Estimated by a model fitted to DFT

At the ML-estimated HSE06 hybrid DFT level, a substitutional Br impurity paired with interstitial Co (Br_Si–Co_i) in diamond cubic elemental silicon (Fd-3m) (remark: shallow levels aren't counted) shows a (+2/+1) double donor level above the valence band of 0.44 eV.
According to ML-predicted HSE06 hybrid DFT, a C substitutional on N paired with a Sc substitutional on B (C_N–Sc_B) in BN (boron nitride) (F-43m) has a binding energy of the complex (energy cost of separating the pair) for C_N^{-1} + Sc_B^{0} ⇌ (C_N–Sc_B)^{-1} of -0.61 eV.